Estimates for ideal, clean interfaces

Formula, Method, Work of interfacial separation [J/m2]
hexagonal InN(11-20) on top of tetragonal Ga2AsP(100) [zincblende (110)], estimated r2SCAN+rVV10, 1.4